# A fitted model's guesses for real and hypothetical materials

| formula | symmetry | method | estimated VBM–CBM gap [eV] |
|---|---|---|---|
| Co2Te3 | C2/m, #12 | ML-r2SCAN+rVV10 | 0.00 |
| Li4V4Cr5Sn3O22 | P1, #1 | ML-r2SCAN+U | 1.14 |
| Ca2Bi2O2Se3 | C2/m | ML-rev-vdW-DF2 | 0.99 |
| AgPt6Zn | P4/mmm, #123 | ML-r2SCAN | 0.00 |
| ZnCuAg4 | P2_1/m, #11 | ML-r2SCAN | 0.00 |
| Bi3In | R3m, #160 | ML-r2SCAN | 0.00 |
| Ba8AgAu2 | C2/m | ML-PBEsol | 0.00 |
| La2NiPN | P2_1/m, #11 | ML-r2SCAN | 0.00 |